Source of all values: a machine-learned model estimating the named method's output, not calculations or measurements. Some random noise has been added.

The ML-estimated r2SCAN+rVV10 value of the relaxed separation work (lower of the values for leaving the impurity on the film or on the substrate) for the Rh(111)/KBr(001) (rock salt structure) junction incorporating an amount of O equivalent to 0.25 ML (remark: this method failed a lab check: a work of adhesion's change between two substrates) is 0.6 J m-2.
For the Nb(110)/Ru-terminated RuSi(111) (caesium chloride structure) boundary decorated with a sheet density of 2.6e14 N atoms per cm² (remark: this method has passed no lab check, and failed one on pairs that react), the ML-estimated r2SCAN+rVV10 work of separation (relaxed, with the impurity staying on whichever surface gives the lower energy) is about 3.9 J m-2.
In this work, the relaxed work of adhesion for the Cu(001)/TiSi-terminated Ti5Si3(0001) (Mn5Si3 structure) interface after the addition of Si at a coverage of 0.67 ML (remark: this method has passed no lab check, and failed one on pairs that react) at the ML-estimated r2SCAN+rVV10 level is 2.62 J m-2.
Within ML-estimated r²SCAN, the relaxed work of separation (impurity left on the energetically preferred surface) for Cu(111) on MgGa2O4(001) (spinel structure) with a sheet density of 5.8e14 Ti atoms per cm² trapped beneath the film (remark: not checked against measurements) comes to 2.1 J m-2.
The ML-estimated r2SCAN+rVV10 result for the relaxed work of separation (impurity left on the energetically preferred surface) of CuPd(110) on Hf-terminated SrHfO3(101) (orthorhombic perovskite structure) with 7.5 atoms of P per square nanometre where the two meet (remark: this method failed a lab check: a work of adhesion's change between two substrates) is 0.8 J m-2.
At the ML-estimated r²SCAN level, the work of separation after relaxation for an overlayer of Cr(110) on Si2N2O(010) (sinoite structure) with 8.1 atoms of H per square nanometre at the buried interface (remark: not checked against measurements) is 2.1 J m-2.
The predicted film-substrate work of separation (including relaxation, with the impurity remaining on the surface where it is more stable) for the Sn(100)-on-ZrO2(210) (polar orthorhombic hafnia structure) interface carrying N at an areal density of 3.4 nm^-2 (remark: this method failed a lab check: a work of adhesion's change between two substrates), using ML-estimated r2SCAN+rVV10, is 1.0 J m-2.
In ML-estimated r²SCAN, the relaxed work of adhesion associated with Pt(001) bonded to WO3(001) (monoclinic tungsten trioxide structure) with S at 2.8 atoms per nm² in between (remark: not checked against measurements) is 0.22 J m-2.
When the Cr(110)/CaF2(111) (fluorite structure) interface after the addition of an amount of C equivalent to 0.44 ML (remark: this method failed a lab check: a work of adhesion's change between two substrates) is treated with ML-estimated r2SCAN+rVV10, the relaxed separation energy per unit area is 0.3 J m-2.
ML-estimated r2SCAN+rVV10 relaxed interfacial work of separation for the Ni(001)/LiGaO2(010) (β-NaFeO2 structure) junction incorporating a sheet density of 1.1e15 B atoms per cm² (remark: this method failed a lab check: a work of adhesion's change between two substrates): 3.0 J m-2.
